Surrogate-model predictions

monoclinic Ga₂O₃, defect pair of a substitutional K impurity at the Ga site and an O vacancy (K_Ga–V_O) by ML-HSE06 (remark: shallow levels aren't counted) => charge-state transition level (0/-2) referenced to the VBM 3.8 eV
cubic BAs [F-43m], As on B's site next to Mg on B's site by ML-estimated HSE06 => binding energy for neutral pair from neutral constituents (isolated defects minus complex) 1.72 eV